Ba2MnSnCl8 in P2/m, #10
functional: ML-r²SCAN+U+rVV10
mean electron effective mass: 1.71 electron masses

Ag(110)/MoTe2 monolayer junction
functional: ML-r²SCAN+rVV10
unrelaxed work of separation: 0.80 J/m²

Te-Nb-Sn-O glass (cation ratio Te:Nb:Sn = 59:29:12)
functional: ML-r²SCAN+rVV10
remark: a learned potential made the glass
formation energy: -1.75 eV/atom

MgV4Se8 in P6_3/mmc, #194
functional: ML-DFT (r2SCAN)
predicted band gap: 0.00 eV